At the ML-r2SCAN+rVV10 level, glassy Si0.81Lu0.07Ba0.07B0.05OxNy (N/(N+O) = 0.25) (remark: a learned potential made the glass) shows a Young's modulus of 89 GPa.